Estimates only: a machine-learned model predicted what each named method would give, and no value below is a calculation or measurement. Some random noise has been added.

For a system consisting of an extra Cl atom between lattice sites at the interface between Al and Ge(001) (remark: an idealized interface), the ML-predicted r2SCAN interfacial segregation energy (energy at the preferred interface site, taking the semiconductor interior as zero) is about -2.6 eV.
The entry for Ga occupying one Ge site next to the Br_Si substitutional defect in SiGe records the ML-predicted HSE06 neutral-state binding energy as 2.00 eV.
The pair binding energy for interstitial N and a single C atom replacing N on neighbouring sites in BN (P63/mmc) (remark: all defects neutral), according to ML-predicted HSE06, is 1.6 eV.
Question: For the Zr2Si (relaxed from COD 2310931)/Si(111) heterointerface hosting an extra Ru atom between lattice sites (remark: an idealized interface), what is the energy of segregation (dopant at the optimal interface site minus dopant in the semiconductor) in ML-predicted r2SCAN? Answer: -2.1 eV.
System: a layer of NiAl(110) on a substrate of WB(112) (α-MoB structure) with an amount of Zr equivalent to 0.15 ML sandwiched between them (remark: this method has passed no lab check, and failed one on pairs that react); functional: ML-predicted r2SCAN+rVV10; relaxed separation work (lower of the values for leaving the impurity on the film or on the substrate): about 2.41 J/m2.
With the ML-predicted HSE06 functional, the neutral-pair binding energy (positive when the pair is more stable than its separate neutral parts) for La at a site normally held by Ge and a single Co interstitial side by side in Ge (Fd-3m) works out to 2.2 eV.
With the ML-predicted HSE06 functional, the capture energy (drop in energy on adding one neutral interstitial to the neutral cluster) for an extra C atom between lattice sites trapped by a monovacancy with two Bi substituted in its first shell in Si (Fd-3m) works out to 3.0 eV.
The ML-predicted r2SCAN number for the solute segregation energy (energy with the dopant at its preferred interface site less that with it in the semiconductor) of ScSi on Ge(001) with an extra Ag atom between lattice sites at the interface (remark: an idealized interface) is -2.7 eV.
The predicted interfacial segregation energy (energy at the preferred interface site, taking the semiconductor interior as zero) for the Ti interstitial at the boundary between Si(110) and a film of Nb3Sn (remark: an idealized interface), using ML-predicted r2SCAN, is -2.37 eV.
For Sb occupying one O site as a nearest neighbour of a single Hf atom replacing Ce in fluorite CeO2, we find the ML-predicted HSE06 binding energy (energy released when two neutral defects form a neutral pair) to be 3.08 eV.
